Ir2RuCa2 (Immm) by ML-r²SCAN (remark: without LO-TO splitting) => highest optical phonon frequency at Γ 261 1/cm
GeO2(10-10) [P3121] with a ZnGa2O4(111) [Fd-3m] overlayer by ML-r2SCAN+rVV10 with HSE06 band edges => valence band step from GeO2 to ZnGa2O4 0.80 eV